Surrogate-model predictions

4H-SiC [P63mc], B on C's site next to F on Si's site by estimated HSE06 (remark: shallow levels aren't counted) → E_CBM - E(+1/+2) 2.33 eV
monoclinic HfO2 [P21/c], N on O's site next to interstitial Cr by ML-HSE06 (remark: shallow levels aren't counted) → E(+3/+5) - E_VBM 0.76 eV